Output of a DFT surrogate for materials that may not exist:

ML-r²SCAN run on Sr₂AlSbO₅ (No. 29) finished: incompressibility = 68 GPa
ML-HSE06 + spin-orbit coupling run on AlAs₁₋ₓPₓ (x = 0.125)/HgₓZn₁₋ₓS (x = 0.3125) interface, strained to GaAs (001) (remark: this method failed a lab check) finished: valence band offset (AlAs₀.₈₇₅P₀.₁₂₅ relative to Hg₀.₃₁₂₅Zn₀.₆₈₇₅S) = 0.6 eV
ML-HSE06 run on MgAlGaTe₂Se₂ (No. 164) finished: estimated band gap E_g = 1.6 eV
ML-r2SCAN with HSE06's shift run on melt-quenched amorphous Zr₀.₈₂Ti₀.₀₉Ta₀.₀₉O₂.₀₄₅ (remark: a learned potential made the glass; this method failed a lab check) finished: estimated optical gap E_opt from Tauc extrapolation = 4.6 eV
ML-r2SCAN with hybrid band edges run on interface between a-Lu₀.₉Y₀.₁O₁.₅ and GaN (remark: a learned potential made the glass; this method failed a lab check) finished: conduction band offset (CBO, barrier for electrons) = 1.3 eV
ML-r²SCAN run on InAlAs₂(001) with a ZrPt₃ overlayer finished: interface energy per unit area = 0.9 J/m2
ML-r2SCAN+rVV10 run on monolayer ZrNCl on NiSi2(110) finished: unrelaxed work of adhesion = 0.3 J/m2
ML-r²SCAN run on Sc₂Ir₅SbH₂ (No. 99) finished: shear modulus μ = 100 GPa
ML-r2SCAN+rVV10 run on monolayer phosphorene on Re(0001) finished: unrelaxed work of adhesion = 3.8 J/m2
ML-r²SCAN run on BaCdAl₄O₈ (No. 44) finished: effective mass (holes) = 5 m_0
ML-r2SCAN+rVV10 with HSE06 band edges run on I-42m Ag2ZnSnS4(001) on P-4m2 InGaAs2(001) [zincblende (100)], fit 2 finished: valence band offset (Ag₂ZnSnS₄ relative to InGaAs₂) = -1.3 eV
ML-r2SCAN+rVV10 run on melt-quenched amorphous Si₀.₅₂La₀.₂₆Ta₀.₁₄Ti₀.₀₈O₁.₉₄ (remark: a learned potential made the glass) finished: E = 74 GPa
ML-PBEsol run on CsLiTiO3 (Cmcm) finished: estimated band gap E_g = 3.4 eV
ML-r2SCAN+rVV10 run on C₁₀H₁₄Sb₂CdBr₄N₂O₄ (No. 2) finished: shear modulus μ = 7 GPa
ML-r²SCAN run on ZrCoGa (No. 63) finished: estimated band gap E_g = 0.0 eV
ML-r2SCAN+rVV10 run on Sc₂TiSe₅ (No. 62) finished: incompressibility = 70 GPa